P-3m1 Ge2Sb2Te5(0001) on Imma Zn2SnO4(010) [spinel (110)] / ML-r2SCAN+rVV10 (remark: this method failed a lab check) / work of separation: 0.65 J/m²
tetragonal AlInP2 (112) [zincblende (110)] with an orthorhombic barium zinc fluoride (010) overlayer / ML-r2SCAN+rVV10 (remark: this method failed a lab check) / work of separation: 0.79 J/m²
Pnma BaCu2S2(100) on P-3m1 SrMg2N2(10-11) / ML-r2SCAN+rVV10 (remark: this method failed a lab check) / work of separation: 1.43 J/m²
tetragonal Ca4Sb2O (001) with a fcc aluminum (110) overlayer / ML-r2SCAN+rVV10 (remark: this method failed a lab check) / work of separation: 0.80 J/m²
cubic strontium oxide (100) with a cubic cobalt disilicide (111) overlayer / ML-r2SCAN+rVV10 (remark: this method failed a lab check) / work of separation: 1.08 J/m²
titanium disilicide (021) (Cmcm) with a marcasite-type copper diselenide (010) overlayer, lattice match 3 / ML-r2SCAN+rVV10 (remark: this method failed a lab check) / work of separation: 1.56 J/m²
olivine-type calcium orthogermanate (010) with a monoclinic vanadium pentoxide (001) overlayer / ML-r2SCAN+rVV10 (remark: this method failed a lab check) / work of separation: 0.53 J/m²
δ-UO3 (100) with a hcp osmium (10-10) overlayer / ML-r2SCAN+rVV10 (remark: this method failed a lab check) / work of separation: 1.91 J/m²
Fm-3m Al(111) on Fm-3m Fe3Si(100) / ML-r2SCAN+rVV10 (remark: this method failed a lab check) / work of separation: 4.15 J/m²
Fm-3m Pb(111) on R-3 ZnPtF6(12-32) / ML-r2SCAN+rVV10 (remark: this method failed a lab check) / work of separation: 1.26 J/m²
olivine-type calcium orthogermanate (101) with an orthorhombic strontium hafnate (010) overlayer / ML-r2SCAN+rVV10 (remark: this method failed a lab check) / work of separation: 1.97 J/m²
cubic silicon (100) with a rhombohedral Ti5Al2C3 (0001) overlayer, lattice match 2 / ML-r2SCAN+rVV10 (remark: this method failed a lab check) / work of separation: 3.78 J/m²
Fm-3m HfN(100) on P4/nmm HfSiS(001) / ML-r2SCAN+rVV10 (remark: this method failed a lab check) / work of separation: 1.40 J/m²
F-43m BAs(100) on Pmn21 Te2SO7(010) / ML-r2SCAN+rVV10 (remark: this method failed a lab check) / work of separation: 0.39 J/m²
orthorhombic magnesium germanium nitride (010) with an orthorhombic FeAl3Si2 (001) overlayer / ML-r2SCAN+rVV10 (remark: this method failed a lab check) / work of separation: 2.81 J/m²
cubic gallium antimonide (110) with a hexagonal zirconium (0001) overlayer / ML-r2SCAN+rVV10 (remark: this method failed a lab check) / work of separation: 2.36 J/m²
F-43m BAs(110) on Fm-3m ThO2(111) / ML-r2SCAN+rVV10 (remark: this method failed a lab check) / work of separation: 1.04 J/m²
Pm-3m YbPd(110) on Ia-3 Sc2O3(110) / ML-r2SCAN+rVV10 (remark: this method failed a lab check) / work of separation: 1.61 J/m²
PbFCl-type lanthanum fluorosulfide (001) with a rock-salt protactinium nitride (100) overlayer / ML-r2SCAN+rVV10 (remark: this method failed a lab check) / work of separation: 1.30 J/m²
cuprite cuprous oxide (110) with a hexagonal tantalum diboride (10-11) overlayer / ML-r2SCAN+rVV10 (remark: this method failed a lab check) / work of separation: 1.94 J/m²
cubic indium arsenide (100) with a cubic argon (100) overlayer / ML-r2SCAN+rVV10 (remark: this method failed a lab check) / work of separation: 0.12 J/m²
tetragonal InGaAs2 (112) [zincblende (110)] with a trigonal Co2AlSi2 (01-11) overlayer / ML-r2SCAN+rVV10 (remark: this method failed a lab check) / work of separation: 1.36 J/m²
fcc copper (110) with a tetragonal molybdenum disilicide (110) overlayer, lattice match 2 / ML-r2SCAN+rVV10 (remark: this method failed a lab check) / work of separation: 3.23 J/m²
tetragonal tungsten monoboride (001) with a cubic ScPd3 (100) overlayer / ML-r2SCAN+rVV10 (remark: this method failed a lab check) / work of separation: 3.86 J/m²
cubic calcium oxide (100) with an orthorhombic potassium aurate (010) overlayer / ML-r2SCAN+rVV10 (remark: this method failed a lab check) / work of separation: 0.34 J/m²
c-BN (110) with a rock-salt lithium iodide (110) overlayer / ML-r2SCAN+rVV10 (remark: this method failed a lab check) / work of separation: 0.30 J/m²
Pm-3m ZrRu(111) on C2/m MnPS3(001) / ML-r2SCAN+rVV10 (remark: this method failed a lab check) / work of separation: 2.26 J/m²
monoclinic Ba3P14 (010) with an orthorhombic antimony trisulfide (101) overlayer / ML-r2SCAN+rVV10 (remark: this method failed a lab check) / work of separation: 0.39 J/m²
trigonal magnesium iodide (0001) with a tetragonal tungsten disilicide (001) overlayer / ML-r2SCAN+rVV10 (remark: this method failed a lab check) / work of separation: 0.27 J/m²
monoclinic zinc metavanadate (001) with a tetragonal tantalum dioxide (100) overlayer / ML-r2SCAN+rVV10 (remark: this method failed a lab check) / work of separation: 1.39 J/m²
orthorhombic ditungsten carbide (010) with a tetragonal niobium arsenide (001) overlayer / ML-r2SCAN+rVV10 (remark: this method failed a lab check) / work of separation: 5.09 J/m²
Fd-3m ZrMo2(111) on Pnma Cr3C2(001) / ML-r2SCAN+rVV10 (remark: this method failed a lab check) / work of separation: 5.45 J/m²